## NaLu5S8 [C2/m]
ML-r2SCAN+rVV10 results
valence band DOS mass: 1.92 m0

## O4 Pd1 Zr1 [P2/c, monoclinic]
ML-r2SCAN+U results
valence band DOS mass: 4.2 m0

## H13C22N8Cl13 [P-62c]
ML-r2SCAN+rVV10 results
valence band DOS mass: 8.4 m0

## Hf1 O6 Pb2 Zr1 [Cm, monoclinic]
ML-r²SCAN results
valence band DOS mass: 1.09 m0

## Na2 O9 Si4 [P63/m, hexagonal]
ML-r²SCAN results
valence band DOS mass: 6.5 m0

## K3Tl2B2AsCl14 [P31c]
ML-r2SCAN+rVV10 results
valence band DOS mass: 6.8 m0

## K2Mn2O3 [P21/c]
ML-r2SCAN+U results
valence band DOS mass: 9.1 m0

## Na10Co2Br9Cl5 [R32]
ML-r2SCAN+U+rVV10 results
valence band DOS mass: 4.5 m0